Estimates, from a fitted model

# ML-estimated compression modulus [GPa]; ML-estimated enthalpy of formation [eV per atom]; ML-estimated modulus of rigidity [GPa]
Cu4 O13 Y6: 139, -2.82, 66
CeSn: 58, -0.82, 30.5
NdFeAsO₀.₉₅F₀.₀₅: 95, -1.94, 48.6
Co1 Rh3: 244, 0.01, 124
Al1 Pd1 Se1: 70, -0.73, 27.2
Y₀.₉₉₂Gd₀.₀₀₈As₀.₉₉P₀.₀₁O₄: 142, -2.73, 59
Ir3 Sc1: 248, -0.62, 121
Li14.96Ir0.04Si4: 28.4, -0.24, 21.5